ML estimates for known or invented materials:

ML-r2SCAN+rVV10 run on Mg2BeSe3(0 1 0) surface in No. 9 finished: surface energy γ = 0.61 J/m2
ML-r2SCAN+rVV10 run on RuNbO5(1 0 0) surface in No. 129 finished: surface energy γ = 0.82 J/m2